These calculated values have been blurred a little, so none is exact.

According to approximate HSE06, the binding energy (positive if they attract) (between neutral defects) for the (Na_Mg–Ti_Mg) defect complex in cubic magnesium oxide (MgO) (Fm-3m) equals about 5.20 eV.
With exchange and correlation described by approximate HSE06, the migration barrier (within the (0 0 1) plane) for the O–vacancy pair moving on the C sublattice in 4H-silicon carbide (P63mc, charge state 0) is about 3.0 eV.
System: the Bi-on-As substitutional defect at the interface of Al0.25Ga0.75As on (001)-oriented GaAs (1.56×10¹⁴ atoms/cm²); functional: approximate r2SCAN; shift of the band offsets (Al0.25Ga0.75As less GaAs): about -0.01 eV.
System: B on Si's site next to P on Si's site in alpha-quartz SiO2 (P3221) (remark: the host may rearrange around B_Si–P_Si(-2)); functional: approximate HSE06; transition level above valence band (0/-2): 6.38 eV.
The metastable transition level above valence band (-2/-3) obtained with approximate HSE06 for the (Zn_Al–Zr_Al) defect complex in alpha-alumina (R-3c) (remark: Zn_Al–Zr_Al(-3) has rearranged away from the named sites; some electrons of Zn_Al–Zr_Al(-3) may be the host's own) is 8.06 eV.
Our approximate r2SCAN estimate of the top of the highest hop in which the guest moves for the Ga–vacancy pair moving on the Ni sublattice in orthorhombic nickel monosilicide (Pnma) is 1.11 eV.
The approximate r2SCAN data give the migration barrier (within the (0 0 1) plane) for interstitial He diffusion in rhombohedral yttrium oxyfluoride (R-3m, charge state 0) as 1.75 eV.
We report the approximate HSE06 + SOC electron barrier from the first layer into the second for the junction between AlxGa1−xN (x = 0.25) and AlxGa1−xN (x = 0.6875), (0001) orientation, at the in-plane lattice constant of GaN as about 0.46 eV.
The approximate r2SCAN with HSE06 band edges result for the hole barrier of Yb on O-terminated diamond(111) (remark: this method failed its lab check) is 0.94 eV.
Within the approximate HSE06 approximation, the migration barrier (within the (0 0 1) plane) for interstitial Mo diffusion in wurtzite gallium nitride (P63mc, charge state +2, unpaired electrons: 2) takes the value about 1.7 eV.
The electron barrier from the lower sheet into the upper that approximate r2SCAN+rVV10 with HSE06 band edges assigns to monolayer WSi2N4 stacked on monolayer SnSe2 (remark: unreliable, as it has next to no gap) is about 2.11 eV.
Here the binding energy (positive if they attract) (between neutral defects) for C on As's site next to Te on As's site in zinc-blende AlAs (F-43m) is given by approximate HSE06 as 2.42 eV.
We consider Cl on C's site next to Ti on Si's site in 4H-SiC (P63mc), for which the approximate r2SCAN lowest energy found relative to the nearest pair (charge +3, 3.15 Å apart) is 1.0 eV.
In the case of Sb in place of Ge or Si at the interface of Si0.5Ge0.5 on Si(111) (1.95×10¹⁴ per cm²) (remark: the alloy is an ordered stand-in), the energy relative to the main interface site (in place of Si, in the first atomic layer of Si) from approximate HSE06 is about -0.1 eV.
Turning to B in place of Al or Ga at the interface of Al0.25Ga0.75As on GaAs(001) (1.56×10¹⁴ per cm²), the approximate r2SCAN energy relative to the main interface site (in place of Ga, in the interior of GaAs) amounts to about 0.02 eV.
For reference, the approximate r2SCAN solute-vacancy binding energy (positive if they attract) for Pt migration by the vacancy mechanism in Ag (Fm-3m, fcc, on Ag's site, paired with a vacancy of Ag) is about -0.01 eV.
System: the (Ca_Ga–Ga_i) defect complex in β-gallium oxide; functional: approximate r2SCAN; binding energy (positive if they attract) (Ca_Ga(-1) + Ga_i(+1) → Ca_Ga–Ga_i(0)): about 0.74 eV.
When interstitial Pd diffusion in zircon-type hafnium silicate (I41/amd, charge state +2) is treated with approximate HSE06, the migration barrier (along [0 0 1]) is 0.8 eV.
